Please note that all values here are machine-learned estimates of the indicated method's results, not actual calculations or measurements. Some random noise has been added.

[ML-estimated r²SCAN] The segregation energy per dopant atom for an interface between Sc0.9Hf0.1O1.55 and Si(100) containing an interstitial sulfur atom (remark: an idealized interface; a learned potential made the glass) is -1.98 eV.
The ML-estimated r²SCAN film-substrate work of separation (including relaxation, with the impurity remaining on the surface where it is more stable) for the interface between TiAl(101) and Al-ended V2AlC(0001) containing 8.9 atoms of carbon per square nanometre (remark: not checked against measurements) is 2.64 J m-2.
System: the interface between Ni(001) and PtCoO2(01-12) containing zirconium at 0.36 monolayer coverage (remark: not checked against measurements); functional: ML-estimated r²SCAN; relaxed separation work (lower of the values for leaving the impurity on the film or on the substrate): 3.0 J m-2.
The entry for Ta on Ga's site next to interstitial Zr in wurtzite GaN (P63mc) records the ML-estimated HSE E_b (positive if bound) for neutral defects as -0.7 eV.
For a complex of a Cl interstitial and substitutional Ge (Clᵢ–Ge_Si) in Si-I, we find the ML-estimated HSE binding energy (neutral pair from neutral constituents, positive means attraction) to be 0.1 eV.
With the ML-estimated r²SCAN functional, the best-site segregation energy for bismuth on the Ge sublattice at the Yb3Si5/Ge(100) interface (remark: an idealized interface) works out to about -1.6 eV.
ML-estimated HSE puts the binding energy Eb (positive if bound) for neutral pair from neutral constituents for the sulfur–tantalum complex (Sᵢ–Taᵢ) in HZO (Pc, an ordered alloy) at about 4.86 eV.
For reference, the ML-estimated r²SCAN relaxed interfacial work of separation for a layer of Ag(001) on a substrate of TiN(110) with 6.6 zirconium atoms per square nanometre sandwiched between them (remark: not checked against measurements) is 2.43 J m-2.
In ML-estimated r²SCAN, the work of separation after relaxation associated with the Ga(010)-on-AlF3(10-10) interface carrying hydrogen at 1/4 monolayer coverage (remark: not checked against measurements) is 0.14 J m-2.
When an interstitial lithium atom sitting between the Zn film and the Si(111) surface (remark: an idealized interface) is treated with ML-estimated r²SCAN, the interface segregation energy (referenced to the dopant inside the semiconductor, negative if the best interface site attracts it) is about -0.19 eV.
Modelling ReSi (relaxed from COD 4124670) on Si(111) with antimony substituting for Si at the interface (remark: an idealized interface) with ML-estimated r²SCAN, one finds that the bulk-to-interface transfer energy (dopant energy at the best interface site minus that in the semiconductor) is about -1.0 eV.
With the ML-estimated HSE functional, the total vacancy-dopant binding energy for the vacancy-dopant cluster BeP3V in Ge (remark: all defects neutral) works out to 5.15 eV.
The ML-estimated HSE data give the attachment energy (one extra neutral interstitial joining a neutral cluster, positive if bound) for the F_i defect added to a complex of one vacancy and one Bi on adjoining lattice sites in Si (elemental silicon) as 2.4 eV.
